{"formula": "Ni7 Te4", "sg": "P21212", "case": "V_Ni^{×} center, Ni-rich conditions", "xc": "ML-r2SCAN meta-GGA", "formation energy E_f [eV]": -0.16}
{"formula": "Bi2 O6 Ru1", "sg": "C2/m", "case": "V_Bi^{×} center, Bi-rich conditions", "xc": "ML-r2SCAN meta-GGA", "formation energy E_f [eV]": 4.97}
{"formula": "O6 P2 Ra1", "sg": "P212121", "case": "V_P^{×} center, P-rich conditions", "xc": "ML-r2SCAN meta-GGA", "formation energy E_f [eV]": 10.88}
{"formula": "Al1 Fe3 In4 Pd4", "sg": "Fdd2", "case": "V_Al^{×} center, Al-rich conditions", "xc": "ML-r2SCAN meta-GGA", "formation energy E_f [eV]": 1.59}